Machine-learning estimates, not calculations

With ML-r2SCAN+rVV10, we obtain for La(001) deposited on AlN(11$\bar{2}$0) (wurtzite structure) (remark: this method failed its lab check) a separation work of 1.88 J/m².
Calculations on I4/mcm CuAl2(110) on P-3m1 Sc2C(01-11) with ML-r2SCAN+rVV10 yield an ideal work of separation (W$_{sep}$) of 2.24 J/m².
With ML-r2SCAN+rVV10, we obtain for orthorhombic MoP$_2$(010)/cubic CaSe(100) (remark: this method failed a lab check: work of separation) an ideal work of separation (W$_{sep}$) of 0.4 J/m².
Calculations on hexagonal Ti$_2$InN(0001)/tetragonal Cr$_5$B$_3$(112) with ML-r2SCAN+rVV10 yield an ideal work of separation (W$_{sep}$) of 5.35 J/m².
With ML-r2SCAN+rVV10, we obtain for trigonal BiPO$_4$(10$\bar{1}$0)/m-LaVO$_4$(001) an ideal work of separation (W$_{sep}$) of 1.14 J/m².
With ML-r2SCAN+rVV10, we obtain for Cmcm Y3Ge4(001) on P-6m2 InSe(0001) (remark: this method failed a lab check: work of separation) an ideal work of separation (W$_{sep}$) of 0.72 J/m².
With ML-r2SCAN+rVV10, we obtain for Pnma SrNbO3(100) on F-43m SiGe(110) (remark: this method failed a lab check: work of separation) an ideal work of separation (W$_{sep}$) of 1.94 J/m².
Calculations on Pm-3m TmTl(110) on P6422 TaSi2(10-10) with ML-r2SCAN+rVV10 yield an ideal work of separation (W$_{sep}$) of 2.66 J/m².
Calculations on face-centered cubic Pb(100)/trigonal Ge$_2$As$_2$Te$_5$(0001) with ML-r2SCAN+rVV10 (remark: this method failed a lab check: work of separation) yield an ideal work of separation (W$_{sep}$) of 0.51 J/m².
Calculations on tetragonal Ni$_2$B(110)/cubic Rb$_2$TeCl$_6$(111) with ML-r2SCAN+rVV10 (remark: this method failed a lab check: work of separation) yield an ideal work of separation (W$_{sep}$) of 1.2 J/m².
With ML-r2SCAN+rVV10, we obtain for Pt$_3$Sn(111) deposited on Al-ended V$_2$AlC(0001) (211 MAX structure) (remark: this method has passed no lab check, and failed one on pairs that react) a separation work of 4.08 J/m².
With ML-r2SCAN+rVV10, we obtain for orthorhombic SrZrO$_3$(001)/tetragonal CuGaTe$_2$(110) an ideal work of separation (W$_{sep}$) of 0.81 J/m².
With ML-r2SCAN+rVV10, we obtain for hexagonal VB$_2$(10$\bar{1}$1)/monoclinic As$_2$Se$_3$(010) (remark: this method failed a lab check: work of separation) an ideal work of separation (W$_{sep}$) of 0.53 J/m².
Calculations on orthorhombic Ir$_2$Si(010)/monoclinic TaON(100) with ML-r2SCAN+rVV10 (remark: this method failed a lab check: work of separation) yield an ideal work of separation (W$_{sep}$) of 1.47 J/m².
With ML-r2SCAN+rVV10, we obtain for fcc Cu(111)/CsCl-type YAg(100) an ideal work of separation (W$_{sep}$) of 2.98 J/m².
With ML-r2SCAN+rVV10, we obtain for cubic YSe(100)/CuAu-I-type MnPt(101) an ideal work of separation (W$_{sep}$) of 1.98 J/m².
With ML-r2SCAN+rVV10, we obtain for cubic Laves phase PrMg$_2$(100)/cubic BaS(100) (remark: this method failed a lab check: work of separation) an ideal work of separation (W$_{sep}$) of 0.91 J/m².
With ML-r2SCAN+rVV10, we obtain for Mg(0001) on MoB2(01−12) (rhombohedral MoB2 structure) (remark: this method has passed no lab check, and failed one on pairs that react) a separation work of 2.6 J/m².
Calculations on rhombohedral TlErS$_2$(0001)/TiO$_2$(110) (P4$_2$/mnm) with ML-r2SCAN+rVV10 yield an ideal work of separation (W$_{sep}$) of 0.25 J/m².
Calculations on cubic RuS$_2$(100)/cubic CsPbCl$_3$(100) with ML-r2SCAN+rVV10 yield an ideal work of separation (W$_{sep}$) of 0.67 J/m².
Calculations on Im-3m Mo(100) on Fm-3m MnS(100) with ML-r2SCAN+rVV10 (remark: this method failed a lab check: work of separation) yield an ideal work of separation (W$_{sep}$) of 2.34 J/m².
With ML-r2SCAN+rVV10, we obtain for trigonal HfS$_2$(0001)/rhombohedral NaN$_3$(11$\bar{2}$0) an ideal work of separation (W$_{sep}$) of 0.27 J/m².
With ML-r2SCAN+rVV10, we obtain for Fd-3m ScNi2(111) on Fddd TiSi2(010) an ideal work of separation (W$_{sep}$) of 4.61 J/m².
With ML-r2SCAN+rVV10, we obtain for trigonal Ta$_2$C(01$\bar{1}$1)/orthorhombic Fe$_3$Al$_2$Si$_4$(001) an ideal work of separation (W$_{sep}$) of 4.06 J/m².